ML estimates for possibly hypothetical materials (not first-principles results)

ML-r2SCAN run on Au2Si3Bi (P-3m1) finished: E_f = 0.08 eV/atom
ML-r2SCAN run on BiPdAcSb(100) surface (P21/m) finished: workfunction = 3.91 eV
ML-r2SCAN run on Rh, dilute Ag dopant finished: enthalpy of solution from the pure element = 1.13 eV
ML-r2SCAN+U run on NiCaO3 (P63mc) finished: E_f = -1.78 eV/atom